# A fitted model's guesses for known or invented materials (not calculations)

ML-DD-RSH-CAM run on CsRb(SH)₂ (I4/m), S-site vacancy (remark: further charges may be stable) finished: acceptor ionization energy (-1/0) = 5.6 eV
ML-HSE06 run on PaFeBi (F-43m), Mg on Pa's site (remark: further charges may be stable) finished: acceptor ionization energy (-1/0) = 0.1 eV
ML-r2SCAN with HSE06 band edges run on MgGeO3 (Pbca), Zn on Mg's site (remark: further charges may be stable) finished: acceptor ionization energy (-1/0) = 5.4 eV
ML-DD-RSH-CAM run on IrP₃ (Im-3), Si at the P position (remark: further charges may be stable) finished: acceptor ionization energy (-1/0) = 0.0 eV
ML-r2SCAN with HSE06 band edges run on Ba₂VN₃ (P-1), C at the N position (remark: further charges may be stable) finished: acceptor ionization energy (-1/0) = 1.0 eV
ML-r2SCAN with HSE06 band edges run on RaIn₂O₄ (Fd-3m), Ra antisite on the In site (remark: further charges may be stable) finished: acceptor ionization energy (-1/0) = 1.1 eV
ML-HSE06 run on AlSiCN (Pmn2₁), B at the C position (remark: further charges may be stable) finished: acceptor ionization energy (-1/0) = 1.3 eV
ML-HSE06 run on GeSiSe4 (I-4c2), Se on Ge's site (remark: further charges may be stable) finished: acceptor ionization energy (-1/0) = 1.6 eV
ML-r2SCAN with HSE06 band edges run on MgSc2Se4 (Fd-3m), Mn on Sc's site (remark: further charges may be stable) finished: acceptor ionization energy (-1/0) = 0.9 eV
ML-r2SCAN+rVV10 with HSE06 band edges run on SrIn₂P₂ (P6₃/mmc), C at the P position (remark: further charges may be stable) finished: acceptor ionization energy (-1/0) = 0.0 eV
ML-r2SCAN with HSE06 band edges run on GaAl₃N₄ (Pmn2₁), Mg at the Ga position (remark: further charges may be stable) finished: acceptor ionization energy (-1/0) = 0.9 eV
ML-r2SCAN+rVV10 with HSE06 band edges run on Ga2Te5 (I4/m), N on Te's site (remark: further charges may be stable) finished: acceptor ionization energy (-1/0) = 0.0 eV
ML-r2SCAN+rVV10 with HSE06 band edges run on Si₂Se₃S (Cm), N at the Se position (remark: further charges may be stable) finished: acceptor ionization energy (-1/0) = 1.1 eV
ML-HSE06 run on MgAu₂S₂ (I4₁/amd), Mg-site vacancy (remark: further charges may be stable) finished: acceptor ionization energy (-1/0) = 0.2 eV
ML-HSE06 run on LaBi₃Te₆ (P2₁/m), Sb at the Bi position (remark: further charges may be stable) finished: acceptor ionization energy (-1/0) = 1.0 eV
ML-HSE06 run on RaCaBN₂F (Fmm2), B antisite on the N site (remark: further charges may be stable) finished: acceptor ionization energy (-1/0) = 2.1 eV
ML-HSE06 run on ZnTiO3 (R3c), Co on Zn's site (remark: further charges may be stable) finished: acceptor ionization energy (-1/0) = 3.9 eV
ML-HSE06 run on YTaO4 (P2/c), Y on Ta's site (remark: further charges may be stable) finished: acceptor ionization energy (-1/0) = 1.0 eV
ML-HSE06 run on K4CdNp3O12 (Im-3m), Cd vacancy (remark: further charges may be stable) finished: acceptor ionization energy (-1/0) = 0.8 eV
ML-DD-RSH-CAM run on BiI₃ (P-31m), Sn at the Bi position (remark: further charges may be stable) finished: acceptor ionization energy (-1/0) = 1.4 eV
ML-r2SCAN with HSE06 band edges run on IrP₃O₉ (P-1), Cl at the O position (remark: further charges may be stable) finished: acceptor ionization energy (-1/0) = 2.4 eV
ML-r2SCAN with HSE06 band edges run on Ge(SeO₃)₂ (Pa-3), P at the O position (remark: further charges may be stable) finished: acceptor ionization energy (-1/0) = 3.6 eV
ML-DD-RSH-CAM run on Ag₂In₂Te₃S (C2), Ag-site vacancy (remark: further charges may be stable) finished: acceptor ionization energy (-1/0) = 0.0 eV
ML-r2SCAN with HSE06 band edges run on CaF2 (Pnma), Mo on Ca's site (remark: further charges may be stable) finished: acceptor ionization energy (-1/0) = 8.3 eV
ML-r2SCAN with HSE06 band edges run on Ge(SO₃)₂ (Pa-3), C at the O position (remark: further charges may be stable) finished: acceptor ionization energy (-1/0) = 3.9 eV
ML-DD-RSH-CAM run on LaAlO₃ (Cmcm), Mg at the La position (remark: further charges may be stable) finished: acceptor ionization energy (-1/0) = 2.3 eV
ML-DD-RSH-CAM run on BaSnF6 (R-3), Al on Sn's site (remark: further charges may be stable) finished: acceptor ionization energy (-1/0) = 4.7 eV
ML-HSE06 run on MgIn2SnSb4 (I-42m), Mg on In's site (remark: further charges may be stable) finished: acceptor ionization energy (-1/0) = 0.0 eV
ML-HSE06 run on Rb2NaErBr6 (Fm-3m), interstitial Er (remark: further charges may be stable; 4f levels left out) finished: acceptor ionization energy (-1/0) = 5.1 eV
ML-r2SCAN with HSE06 band edges run on TiFeRuSi (F-43m), Al at the Si position (remark: further charges may be stable) finished: acceptor ionization energy (-1/0) = 0.0 eV
ML-r2SCAN with HSE06 band edges run on Ca₃Al₂Si₃O₁₂ (Ia-3d), Sb at the Ca position (remark: further charges may be stable) finished: acceptor ionization energy (-1/0) = 5.5 eV
ML-DD-RSH-CAM run on Au₂Ge₃O₉ (P6₃/m), O-site vacancy (remark: further charges may be stable) finished: acceptor ionization energy (-1/0) = 4.6 eV